triclinic ordered BiOI0.5Br0.5 [#1], temperature: 300; ML-r²SCAN+rVV10; mean lattice thermal conductivity with one isotope of each element at 300 K by the Boltzmann equation in r2SCAN: 1.66 W/(m K)
tetragonal Ga2MgPo4 [#82]; ML-r²SCAN; mean lattice thermal conductivity with one isotope of each element at 300 K by the Boltzmann equation in r2SCAN: 2.55 W/(m K)
BaY2SnSe6 [P-1], temperature: 300; ML-r²SCAN; mean lattice thermal conductivity with one isotope of each element at 300 K by the Boltzmann equation in r2SCAN: 0.92 W/(m K)
Ag4NiSi2S7 [P1], at 300 K; ML-r²SCAN; isotopically pure lattice thermal conductivity: 0.48 W/(m K)
Sm3ReO7 [Amm2], at 300 K; ML-r²SCAN; isotopically pure lattice thermal conductivity: 2.69 W/(m K)
monoclinic CuInS4Sn2 [#4], at 300 K; ML-r²SCAN+rVV10; isotopically pure lattice thermal conductivity: 1.28 W/(m K)
orthorhombic ordered Mg0.5Zn0.5O [#46]; ML-r²SCAN; mean lattice thermal conductivity with one isotope of each element at 300 K by the Boltzmann equation in r2SCAN: 31.8 W/(m K)
monoclinic AsMnS5Sr2 [#4], at 300 K; ML-r²SCAN+rVV10; isotopically pure lattice thermal conductivity: 0.92 W/(m K)
monoclinic Gd2O11Ti4 [#15], at 300 K; ML-r²SCAN; isotopically pure lattice thermal conductivity: 3.02 W/(m K)
monoclinic AgAlCdTe3 [#8]; ML-r²SCAN; mean lattice thermal conductivity with one isotope of each element at 300 K by the Boltzmann equation in r2SCAN: 1.93 W/(m K)
monoclinic AgAu3FrHgKS4 [#13], temperature: 300; ML-r²SCAN; mean lattice thermal conductivity with one isotope of each element at 300 K by the Boltzmann equation in r2SCAN: 0.39 W/(m K)
Cs2K9NaMo6O24 [P-1], at 300 K; ML-r²SCAN; isotopically pure lattice thermal conductivity: 0.51 W/(m K)
In4SnSe2S6 [Pmma], at 300 K; ML-r²SCAN+rVV10; isotopically pure lattice thermal conductivity: 2.91 W/(m K)
monoclinic Ir2O6Si [#14]; ML-r²SCAN; mean lattice thermal conductivity with one isotope of each element at 300 K by the Boltzmann equation in r2SCAN: 32 W/(m K)
orthorhombic BaMgTe2 [#31], at 300 K; ML-r²SCAN+rVV10; isotopically pure lattice thermal conductivity: 1.57 W/(m K)
monoclinic Ca2GeO8SiZn3 [#8], at 300 K; ML-r²SCAN; isotopically pure lattice thermal conductivity: 2.54 W/(m K)
trigonal AsO6SbSn [#149], at 300 K; ML-r²SCAN; isotopically pure lattice thermal conductivity: 10.5 W/(m K)
Al4C3 [R-3m]; ML-r²SCAN+rVV10; mean lattice thermal conductivity with one isotope of each element at 300 K by the Boltzmann equation in r2SCAN: 31.4 W/(m K)
orthorhombic Al2In4Se5Te10 [#58]; ML-r²SCAN+rVV10; mean lattice thermal conductivity with one isotope of each element at 300 K by the Boltzmann equation in r2SCAN: 1.03 W/(m K)
orthorhombic CeNdO6Ta [#61], at 300 K; ML-r²SCAN; isotopically pure lattice thermal conductivity: 3.07 W/(m K)
rhombohedral AgAsO3 [#148]; ML-r²SCAN; mean lattice thermal conductivity with one isotope of each element at 300 K by the Boltzmann equation in r2SCAN: 3.24 W/(m K)
monoclinic Cs2SSeTe [#9]; ML-r²SCAN+rVV10; mean lattice thermal conductivity with one isotope of each element at 300 K by the Boltzmann equation in r2SCAN: 0.51 W/(m K)
SrRhIrO6 [P312], at 300 K; ML-r²SCAN; isotopically pure lattice thermal conductivity: 5.5 W/(m K)
triclinic NiRb2Se3 [#2], at 300 K; ML-r²SCAN; isotopically pure lattice thermal conductivity: 0.69 W/(m K)
trigonal Bi4MgS7 [#164]; ML-r²SCAN+rVV10; mean lattice thermal conductivity with one isotope of each element at 300 K by the Boltzmann equation in r2SCAN: 2.06 W/(m K)
trigonal AlF6NaZn [#150], temperature: 300; ML-r²SCAN; mean lattice thermal conductivity with one isotope of each element at 300 K by the Boltzmann equation in r2SCAN: 2.57 W/(m K)
hexagonal Br9Cs3Nb2 [#194], at 300 K; ML-r²SCAN+rVV10; isotopically pure lattice thermal conductivity: 0.42 W/(m K)
orthorhombic FeHO2 [#31], at 300 K; ML-r²SCAN+U; isotopically pure lattice thermal conductivity: 15.0 W/(m K)
triclinic Al2F14K4Na2Pb [#2]; ML-r²SCAN; mean lattice thermal conductivity with one isotope of each element at 300 K by the Boltzmann equation in r2SCAN: 0.95 W/(m K)
Ag2InAlTe4 [I-4]; ML-r²SCAN+rVV10; mean lattice thermal conductivity with one isotope of each element at 300 K by the Boltzmann equation in r2SCAN: 1.44 W/(m K)
trigonal Ge2La6MgS14 [#143], at 300 K; ML-r²SCAN; isotopically pure lattice thermal conductivity: 2.02 W/(m K)
Rb2SmGdO4 [P-1], at 300 K; ML-r²SCAN+U; isotopically pure lattice thermal conductivity: 3.9 W/(m K)